Calculated results with some random noise added

SiC, B interstitial with charge +1, 4H by approximate HSE06 -> migration enthalpy (within the (0 0 1) plane) 0.6 eV
β-Ga2O3, Hf_Ga-S_O complex by approximate HSE06 -> binding energy for Hf_Ga(+1) + S_O(+2) → Hf_Ga–S_O(+3) -1.17 eV
monoclinic HfO2, S occupying one O site and the Li_i defect on neighbouring sites by approximate HSE06 (remark: S_O–Li_i(+5) may not be converged; a level of S_O–Li_i may be missing) -> binding energy of the complex formed via S_O(+4) + Li_i(+1) → S_O–Li_i(+5) -0.45 eV
monoclinic ZrO2, 0 state of Fe on interstitial sites, unpaired electrons: 2 by approximate HSE06 -> migration enthalpy (within the (1 0 0) plane) 2.54 eV
wurtzite GaN, complex of the B_Ga substitutional defect and the N monovacancy at nearest-neighbour separation by approximate HSE06 -> E_B (neutral) 0.28 eV
alpha-Al2O3 (R-3c), nearest-neighbor pair of La on the Al site and substitutional Ge on the Al sublattice by approximate HSE06 -> ε(+2/+1) referenced to the valence band edge 0.98 eV